Machine-learning estimates, not calculations

| Crystal | Method | Work of separation [J/m²] |
|---|---|---|
| tetragonal CoGa3(100)/tetragonal Ta3B2(100) | ML-estimated r2SCAN+rVV10 | 4.74 |